* ZnTe(110) (F-43m)/CdS(11-20) (P63mc): ML-r2SCAN+rVV10 with HSE06 band edges valence offset (film less substrate) 1.27 eV